Q: What does ML-r2SCAN+rVV10 with HSE06 band edges give for PbI₂ monolayer contacted by Pt₃Sn(111) (remark: this method failed a lab check)?
A: The n-type SBH is 0.56 eV.

Q: What does ML-r2SCAN+U give for BaBiO3 (P21/m)?
A: The electron band mass is 0.82 m₀.

Task: estimate the ML-r2SCAN result for AlP(110) with a TaB₂ overlayer.
Answer: specific interfacial energy 1.24 J m-2

Task: estimate the ML-PBEsol with spin–orbit coupling result for AgW7 (P4/mmm).
Answer: bulk resistivity at room temperature 14.9 μΩ cm

Q: What does ML-r2SCAN give for monoclinic O1 Sc3 Zn1 (C2/m)?
A: The ωp is 2.02 eV.

Q: What does ML-r2SCAN give for V_U (q = 0) in tetragonal C1 Pt3 U1 (P4mm) (U-rich)?
A: The E_form is 3.56 eV.

Task: estimate the ML-HSE06 with spin–orbit coupling result for the junction between In₀.₈₇₅Al₀.₁₂₅As₀.₅P₀.₅ and Al₀.₁₈₇₅Ga₀.₈₁₂₅As, strained to InAs (001) (remark: this method failed a lab check).
Answer: ΔEc (second layer relative to the first layer) 0.00 eV

Q: What does ML-r2SCAN give for the (010) surface of MgBeGaPN4 (Pc)?
A: The ionization potential (IP) is 5.20 eV.